Compound & Space group & Method & Result \\
\hline
triclinic Li₃GeSb₂TeS₄ & P1̄, #2 & ML-r2SCAN and r2SCAN+rVV10 & electronic dielectric constant 8.3 \\
La₃Al₅O₁₂ garnet & - & ML-HSE06, on the structure from r2SCANh & high-frequency dielectric constant (HSE06) 3.42 \\
rhombohedral NiC₄N₆ & R3̄, #148 & ML-r2SCAN and HSE06 & electronic dielectric constant 2.99 \\
orthorhombic CoPdO₄ & Pmc2₁, #26 & ML-HSE06 & electronic dielectric constant 9.8 \\
orthorhombic LaTbAl₂NiO₇ & I222, #23 & ML-HSE06 & electronic dielectric constant 3.92 \\
monoclinic Fr₂CaCu₂PbO₅ & P2₁, #4 & ML-PBE0 & electronic dielectric constant 3.51 \\
hexagonal AgBiAl₄Se₈ & P6₃/m, #176 & ML-r2SCAN and r2SCAN+rVV10 & electronic dielectric constant 6.70 \\
Tb2Sc2GaLa3O12 & P-1 & ML-HSE06 & electronic dielectric constant 4.19 \\
monoclinic MoO₃ & Pc, #7 & ML-r2SCAN & electronic dielectric constant 5.26 \\
trigonal Si₃₇C₃₅ & P3m1, #156 & ML-r2SCAN & optical dielectric constant calculated with r2SCAN 6.86 \\
BaAg2SnTeSe3 & P1 & ML-HSE06 & electronic dielectric constant 7.18 \\
orthorhombic Ca₁₅OsO₁₆ & Cmcm, #63 & ML-HSE06 & electronic dielectric constant 3.56 \\
CsLaSi(CN2)4 & I-4 & ML-r2SCAN & optical dielectric constant calculated with r2SCAN 3.08 \\
rhombohedral Na₄TaV₃O₁₂ & R3, #146 & ML-HSE06 & electronic dielectric constant 3.69 \\
orthorhombic LiMnSnO₄ & Imma, #74 & ML-HSE06, on the structure from r2SCAN+U & electronic dielectric constant 3.83 \\
monoclinic La₂Hf₂O₅Te₂ & C2/c, #15 & ML-r2SCAN & optical dielectric constant calculated with r2SCAN 6.07 \\
tetragonal Mn₄Sb₆W₅O₂₆ & I4̄m2, #119 & ML-r2SCAN and r2SCAN+rVV10 & electronic dielectric constant 5.28 \\
orthorhombic As₂O₂(WO₃) & Aem2, #39 & ML-r2SCAN and r2SCAN+rVV10 & electronic dielectric constant 4.77 \\
orthorhombic Ga₂SeS₂ & Imm2, #44 & ML-r2SCAN and r2SCAN+rVV10 & electronic dielectric constant 5.94 \\
Ag2GaRhO4 & P42/m & ML-r2SCAN & optical dielectric constant calculated with r2SCAN 7.27 \\
melilite-type Ba₂MgGe₂O₇ & - & ML-r2SCAN & electronic dielectric constant 2.99 \\
orthorhombic ScGa₂N₃ & Cmc2₁, #36 & ML-r2SCAN & optical dielectric constant calculated with r2SCAN 5.89 \\
orthorhombic Ba₂Ni₄B₂WS₁₀ & Cmm2, #35 & ML-HSE06 & electronic dielectric constant 6.46 \\
MgMoO4·H2O & P-1 & ML-r2SCAN & electronic dielectric constant 2.82 \\
monoclinic La₂ScFeO₆ & C2/m, #12 & ML-HSE06, on the structure from r2SCAN+U & electronic dielectric constant 4.71 \\
CaMoO4 & P2/c & ML-PBEsol+U & electronic dielectric constant 4.47 \\
orthorhombic Y₆Cd₃Cu₄O₁₄ & Cmce, #64 & ML-HSE06, on the structure from r2SCAN+U & electronic dielectric constant 4.27 \\
rhombohedral CdZnIn₄O₈ & R3m, #160 & ML-r2SCAN & electronic dielectric constant 4.47 \\
LiV5GaO11 & C2/c & ML-r2SCAN+U and HSE06 & electronic dielectric constant 5.41 \\
triclinic BaLa₂Al₂TiO₉ & P1̄, #2 & ML-r2SCANh & electronic dielectric constant 4.38 \\
orthorhombic BaMnTe₂O₇ & Ama2, #40 & ML-r2SCAN & optical dielectric constant calculated with r2SCAN 4.09 \\
Na3WO4F & Pnma & ML-r2SCAN & electronic dielectric constant 2.39 \\